A fitted model's guesses for materials that may not exist (not simulated directly).

## Bi<sub>4</sub>Pt<sub>2</sub>Rh (20-1) in C2/m
an ML model of the study of adsorption in HSE06 (starting from r2SCAN's structures) results
HSE06 ΔE<sub>ads</sub>(H): 0.00 eV